Estimated by a model fitted to DFT

compound; theory; remark; interfacial work of separation [J/m2]
B32 LiGa(111) grown on hexagonal MoC(11-20); ML-predicted r2SCAN+rVV10; -; 2.33
tetragonal Ba2CaWO6(001) grown on monoclinic AlNbO4(001); ML-predicted r2SCAN+rVV10; -; 1.13
hexagonal NbSe2(0001) grown on FeB-type ZrGe(001); ML-predicted r2SCAN+rVV10; -; 1.22
orthorhombic BaPd(010) grown on tetragonal KAlF4(102); ML-predicted r2SCAN+rVV10; this method failed a lab check: work of separation; 0.41